ML-HSE06 predicts that Bi2CuF12 (P-1) has an estimated VBM–CBM gap of 2.95 eV.
an ML model of a learned potential predicts that amorphous Si0.43Y0.38Ta0.19O1.905 has a volumetric mass density of 4.57 g/cm^3.
ML-r2SCAN with HSE06 band edges predicts that a Ti(Ta) center in M-type holmium orthotantalate (optimal growth conditions for forming the defect) (remark: further charges may be stable) has an energy of defect formation with the Fermi level at the gap centre of -0.25 eV.
ML-r2SCAN+U gives a single Cu ↔ Ti site swap in Na2CuTiO4 (P-1) (charge: 0) a site-exchange energy for two neighboring atoms of 1.03 eV.